ML estimates for materials that may not exist:

With ML-HSE06 with spin–orbit coupling, we obtain for the Al0.9375Ga0.0625As0.5625P0.4375/ZnS heterojunction grown on GaP(110) (remark: this method failed a lab check) a valence band discontinuity ΔEv (positive if higher in Al0.9375Ga0.0625As0.5625P0.4375) of 1.18 eV.
Calculations on AlAs0.4375Sb0.5625/GaAs0.1875Sb0.8125 on In0.75Al0.25As(110) with ML-HSE06 with spin–orbit coupling (remark: this method failed a lab check) yield a valence band discontinuity ΔEv (positive if higher in AlAs0.4375Sb0.5625) of -0.66 eV.